| Compound | Space group | Case | Theory | Remark | Result |
|---|---|---|---|---|---|
| tetragonal YScPtAg | No. 99 | - | ML-r²SCAN | - | Drude plasma energy ħΩ_p 5.23 eV |
| DySc2Ru2Rh | P4/mmm | - | ML-r²SCAN | - | plasma energy ħω_p (r2SCAN) 5.55 eV |
| Cu (111) [Fm-3m]/BiOF (001) [P4/nmm] | - | - | ML-r2SCAN+rVV10 | this method failed a lab check | separation work 0.60 J/m² |
| 1L BiOCl supported on In (001) | - | - | ML-r2SCAN+rVV10 with HSE06 band edges | this method failed a lab check | E_c − E_F at the interface -0.29 eV |
| Be2Sb2O7 | P-1 | Sb migration by the vacancy mechanism, charge: 2, path: the easiest | ML-r2SCAN on a learned potential's paths | - | migration energy ΔE_m 2.58 eV |
| a-HfSiO4/RuSc interface | - | - | ML-r²SCAN | a learned potential made the glass | work of adhesion W_ad for rigid separation 2.64 J/m² |
| monoclinic Ni3Te4Se2 | No. 12 | - | ML-r2SCAN+rVV10 | - | Drude plasma energy ħΩ_p 3.53 eV |
| amorphous Si0.49La0.28Zr0.23O1.86 | - | - | ML-r²SCAN | a learned potential made the glass | static dielectric constant ε_0 13.0 |